Estimated by a model fitted to DFT

β-Ga2O3, complex of Y replacing a Ga atom and a vacant Ga site by ML-HSE06 → E_B (neutral) 0.61 eV